{"formula": "ScAlF6(010) surface", "sg": "P-1", "case": "from the bulk band edges", "xc": "ML-r2SCAN meta-GGA", "valence band maximum below the vacuum level [eV]": 11.27}
{"formula": "NdZnPO(101) surface", "sg": "P4/nmm", "case": "from the bulk band edges", "xc": "ML-r2SCAN meta-GGA", "remark": "4f levels left out", "valence band maximum below the vacuum level [eV]": 3.94}
{"formula": "Er3Cu3Sb4(332) surface", "sg": "I-43d", "case": "from the bulk band edges", "xc": "ML-HSE06 hybrid DFT", "remark": "4f levels left out", "valence band maximum below the vacuum level [eV]": 4.60}
{"formula": "MgIn10Se8S8(01-18) surface", "sg": "R-3m", "case": "from the bulk band edges", "xc": "ML-r²SCAN+rVV10", "valence band maximum below the vacuum level [eV]": 6.17}
{"formula": "ScBS3", "sg": "Pnma", "case": "(001) surface, from the bulk band edges", "xc": "ML-r²SCAN+rVV10", "valence band maximum below the vacuum level [eV]": 6.61}
{"formula": "K6NbAs3O(100) surface", "sg": "P213", "case": "from the bulk band edges", "xc": "ML-HSE06 hybrid DFT", "valence band maximum below the vacuum level [eV]": 2.58}
{"formula": "Cs2GaReN4", "sg": "I-4", "case": "(001) surface, from the bulk band edges", "xc": "ML-HSE06 hybrid DFT", "valence band maximum below the vacuum level [eV]": 3.26}
{"formula": "Cs3LaHo12Sb2W2O30(01-1) surface", "sg": "P-1", "case": "from the bulk band edges", "xc": "ML-HSE06 hybrid DFT", "remark": "4f levels left out", "valence band maximum below the vacuum level [eV]": 4.32}
{"formula": "Sr2MgAlN3(112) surface", "sg": "P1", "case": "from the bulk band edges", "xc": "ML-r2SCAN meta-GGA", "valence band maximum below the vacuum level [eV]": 2.82}
{"formula": "LaDyO3", "sg": "P3m1", "case": "(11-20) surface, from the bulk band edges", "xc": "ML-HSE06 hybrid DFT", "remark": "4f levels left out", "valence band maximum below the vacuum level [eV]": 5.43}
{"formula": "DyZrO3(001) surface", "sg": "Pnma", "case": "from the bulk band edges", "xc": "ML-HSE06 hybrid DFT", "remark": "4f levels left out", "valence band maximum below the vacuum level [eV]": 3.39}
{"formula": "K2CdSiTe4(001) surface", "sg": "I-42m", "case": "from the bulk band edges", "xc": "ML-HSE06 hybrid DFT", "valence band maximum below the vacuum level [eV]": 4.34}
{"formula": "DySCl(013) surface", "sg": "Pmmn", "case": "from the bulk band edges", "xc": "ML-r²SCAN+rVV10", "remark": "4f levels left out", "valence band maximum below the vacuum level [eV]": 6.90}
{"formula": "LaVTe4(011) surface", "sg": "P21/c", "case": "from the bulk band edges", "xc": "ML-r2SCAN meta-GGA", "valence band maximum below the vacuum level [eV]": 5.12}
{"formula": "Ba8PtHf7O24", "sg": "P-3m1", "case": "(01-16) surface, from the bulk band edges", "xc": "ML-HSE06 hybrid DFT", "valence band maximum below the vacuum level [eV]": 5.28}
{"formula": "CeZr6O14", "sg": "Pmm2", "case": "(110) surface, from the bulk band edges", "xc": "ML-r²SCAN+rVV10", "valence band maximum below the vacuum level [eV]": 6.34}
{"formula": "LuBiTi2O7(010) surface", "sg": "Ima2", "case": "from the bulk band edges", "xc": "ML-r²SCAN+U+rVV10", "valence band maximum below the vacuum level [eV]": 6.99}
{"formula": "scandium disilicate(10-1) surface", "sg": "C2/m", "case": "from the bulk band edges", "xc": "ML-r2SCAN meta-GGA", "valence band maximum below the vacuum level [eV]": 7.94}
{"formula": "Ba4Al6O13", "sg": "C2", "case": "(001) surface, from the bulk band edges", "xc": "ML-HSE06 hybrid DFT", "valence band maximum below the vacuum level [eV]": 6.13}
{"formula": "Cu3Mg2TaO6(110) surface", "sg": "C2/m", "case": "from the bulk band edges", "xc": "ML-r²SCAN+U", "valence band maximum below the vacuum level [eV]": 4.54}
{"formula": "CrVO4-type iron vanadate(110) surface", "case": "from the bulk band edges", "xc": "ML-HSE06 hybrid DFT", "valence band maximum below the vacuum level [eV]": 10.15}
{"formula": "MgMn(SeO4)2(10-11) surface", "sg": "P-3m1", "case": "from the bulk band edges", "xc": "ML-HSE06 hybrid DFT", "valence band maximum below the vacuum level [eV]": 9.02}
{"formula": "Ba4InRuO8(111) surface", "sg": "Cmmm", "case": "from the bulk band edges", "xc": "ML-r2SCAN meta-GGA", "valence band maximum below the vacuum level [eV]": 3.63}
{"formula": "Cu2MgGeTe4", "sg": "I-42m", "case": "(103) surface, from the bulk band edges", "xc": "ML-HSE06 hybrid DFT", "valence band maximum below the vacuum level [eV]": 5.43}